Machine-learning estimates, not calculations

At the estimated HSE06 level, phosphorus at a silicon site next to a chromium interstitial in 4H-SiC (P63mc) (remark: shallow levels aren't counted) shows a position of the +1/0 level above the VBM of 2.48 eV.